Estimated by a model fitted to DFT

Co2FeGa(111) (Fm-3m)/tantalum hemicarbide (0001) (P-3m1) by surrogate r²SCAN+rVV10 => work of separation (WoS) 5.39 J m⁻²
Sr2Nb5O9(001) (P4/mmm)/Ba2ZnO3(001) (C2/c) by surrogate r²SCAN+rVV10 (remark: this method failed a lab check: work of separation) => work of separation (WoS) 1.41 J m⁻²
vanadium(110) (Im-3m)/silicon diselenide (110) (Ibam) by surrogate r²SCAN+rVV10 (remark: this method failed a lab check: work of separation) => work of separation (WoS) 1.53 J m⁻²
Pnma Ca2Si(100) on P63/mmc LiNbO2(0001) by surrogate r²SCAN+rVV10 => work of separation (WoS) 1.44 J m⁻²
Rh(001) on V2O5(001) (shcherbinaite structure) by surrogate r²SCAN+rVV10 (remark: this method failed a lab check: a work of adhesion's change between two substrates) => interfacial cleavage energy 1.23 J m⁻²
Ti3AlC(110) (Pm-3m)/tantalum diboride (10-12) (P6/mmm) by surrogate r²SCAN+rVV10 => work of separation (WoS) 4.81 J m⁻²
InGaAs2(001) (P-4m2) [zincblende (100)]/lithium orthotantalate (001) (C2/c) by surrogate r²SCAN+rVV10 => work of separation (WoS) 0.98 J m⁻²
copper(111) in contact with Mo-terminated strontium molybdate(IV) (001) by surrogate r²SCAN+rVV10 (remark: this method has passed no lab check, and failed one on pairs that react) => interfacial cleavage energy 1.66 J m⁻²
magnesium(0001) (P63/mmc)/palladium monogermanide (101) (Pnma) by surrogate r²SCAN+rVV10 => work of separation (WoS) 2.11 J m⁻²
titanium(0001) (P63/mmc)/niobium diselenide (0001) (P63/mmc) by surrogate r²SCAN+rVV10 => work of separation (WoS) 3.02 J m⁻²
scandium antimonide (100) (Fm-3m)/silver(111) (Fm-3m) by surrogate r²SCAN+rVV10 => work of separation (WoS) 1.37 J m⁻²
Pnma CsPbBr3(010) on I4/mmm Bi2O2Se(103) by surrogate r²SCAN+rVV10 => work of separation (WoS) 0.52 J m⁻²